Rough figures, taken from calculations and perturbed at random

We ran approximate HSE06 on a single Mg atom replacing Ga with Mg substituting for Ga as its nearest neighbour in β-Ga2O3 [C2/m] and found that its binding energy for E_F pinned at the host's own trapped hole's level is 0 eV.
When the Si-on-Hf substitution paired with Y occupying one Hf site at nearest-neighbour distance in monoclinic HfO2 is calculated with approximate HSE06 (remark: the host may rearrange around Y_Hf(+1)), the binding energy of the pair in charge state +2 is 0.41 eV.
When indium replacing a gallium atom paired with a vacancy on the gallium site in alpha-GaN is calculated with approximate HSE06 (remark: In_Ga–v_Ga can rearrange into a lower defect), the energy gain upon In_Ga(0) + v_Ga(-1) → In_Ga–v_Ga(-1) is -0.06 eV.
We ran approximate HSE06 on a nearest-neighbor pair of interstitial hydrogen and a La_Zr substitution in m-ZrO2 and found that its E_B (neutral) is 4.86 eV.
We ran approximate r2SCAN on Zn on interstitial sites in the +2 charge state in Si3N4 [P63/m] (β-phase) (remark: The lowest form's or the saddle's largest moves, in the smaller cell and then in HSE06, add up to over 0.8 Å, so HSE06's value is less sure) and found that its long-range migration barrier (along [0 0 1]) is 0.09 eV.
When oxygen at a phosphorus site in zinc-blende GaP [F-43m] is calculated with approximate HSE06, the ε(+1/0) − E_V is 1.5 eV.
We ran approximate HSE06 on F on the O sublattice as a nearest neighbour of F at a site normally held by O in Si2N2O [Cmc21] and found that its Fermi-level-dependent binding energy at mid-gap is -0.17 eV.
When the 1NN complex of the Mg-on-In substitution with N occupying one P site in cubic InP [F-43m] is calculated with approximate HSE06, the binding energy, neutral complex from neutral partners is 0.44 eV.